Neural-network predictions for materials that may not exist (not calculations).

ML-r²SCAN+rVV10 with HSE06 band edges predicts that the P2₁/c La₂Si₂O₇(001)/Pnma LaAsTe(001) interface has an Ev(film) - Ev(substrate) of -3.87 eV.

ML-r²SCAN+rVV10 with HSE06 band edges predicts that the P4₂/nmc ZrO₂(100)/P6₃/mmc GaSe(0001) interface has an Ev(film) - Ev(substrate) of -1.28 eV.

ML-r²SCAN+rVV10 with HSE06 band edges predicts that F-43m GaAs(111)B on Pmn21 Cu2HgSiSe4(010) has an Ev(film) - Ev(substrate) of 0.90 eV.

ML-r²SCAN+rVV10 with HSE06 band edges gives P31c Ge3N4(10-10) on P31c Si3N4(10-10) an Ev(film) - Ev(substrate) of 0.12 eV.